Machine-learning estimates, not calculations

Calculations on a P_N substitution next to W in place of one Ga atom in wurtzite GaN with surrogate HSE06 yield a binding energy (positive if they attract) (P_N(0) + W_Ga(+3) → P_N–W_Ga(+3)) of 0.23 eV.
With ML-predicted HSE06, we obtain for S on the O sublattice and Te substituting for O side by side in α-Al2O3 (space group R-3c) a fixed-charge binding energy (q = +2) of 1.56 eV.
With ML-estimated HSE06, we obtain for Al substituting for Zr with W on the Zr sublattice as its nearest neighbour in monoclinic ZrO2 a binding energy of the pair in charge state +2 of 0.36 eV.
Calculations on a nearest-neighbor pair of an extra, interstitial Co atom and a C interstitial in bulk hexagonal BN with surrogate HSE06 yield a charge-neutral pair binding energy of 3.98 eV.